Compound & Functional & Remark & Estimated E_Tauc [eV] \\
\hline
glassy 46Al2O3–26P2O5–18Lu2O3–10La2O3 (mol%) & ML-r2SCAN with HSE06's shift & a learned potential made the glass; this method failed a lab check & 6.5 \\
glassy 80TiO2–14.7HfO2–5.3Bi2O3 (mol%) & ML-r2SCAN with HSE06's shift & a learned potential made the glass; this method failed a lab check & 3.9 \\
glassy Si0.85La0.15O0.715N0.807 & ML-r2SCAN with HSE06's shift & a learned potential made the glass; this method failed a lab check & 4.8 \\
glassy 75.4B2O3–24.6WO3 (mol%) & ML-r2SCAN with HSE06's shift & a learned potential made the glass; this method failed a lab check & 4.9 \\
glassy Ge12Se65Te23 & ML-r2SCAN with HSE06's shift & a learned potential made the glass; this method failed a lab check & 1.1 \\
glassy 21.2La2O3–35.9HfO2–35.9ZrO2–7.1Al2O3 (mol%) & ML-r2SCAN with HSE06's shift & a learned potential made the glass; this method failed a lab check & 5.4 \\
glassy 92GeO2–8TiO2 (mol%) & ML-r2SCAN with HSE06's shift & a learned potential made the glass; this method failed a lab check & 5.0 \\
glassy 45.1P2O5–18.9In2O3–36.1ZrO2 (mol%) & ML-r2SCAN with HSE06's shift & a learned potential made the glass; this method failed a lab check & 5.5 \\
glassy 45.6Ta2O5–29.8Bi2O3–24.6TiO2 (mol%) & ML-r2SCAN with HSE06's shift & a learned potential made the glass; this method failed a lab check & 4.1 \\
glassy 91.3ZnO–6.2WO3–2.6Ga2O3 (mol%) & ML-r2SCAN with HSE06's shift & a learned potential made the glass; this method failed a lab check & 2.6 \\
glassy 44Al2O3–50.7HfO2–5.2Ta2O5 (mol%) & ML-r2SCAN with HSE06's shift & a learned potential made the glass; this method failed a lab check & 5.3 \\
amorphous Te40Si34Co26 oxide & ML-r2SCAN with HSE06's shift & a learned potential made the glass; this method failed a lab check & 3.8 \\